Machine-learning estimates, not calculations

Calculations on Pm-3m CoGa(110) on Cmcm HfGe2(021) with ML-estimated r2SCAN+rVV10 yield a work of separation of 2.42 J/m². With ML-estimated r2SCAN+rVV10, we obtain for Fm-3m ThO2(111) on Fm-3m LiF(100) a work of separation of 0.47 J/m². With ML-estimated r2SCAN+rVV10, we obtain for Co2B(211) deposited on Re(10-10) a work of separation of 5 J/m². Calculations on Sr3V2O8(0001) deposited on ε-GaSe(0001) with ML-estimated r2SCAN+rVV10 yield a work of separation of 0.3 J/m².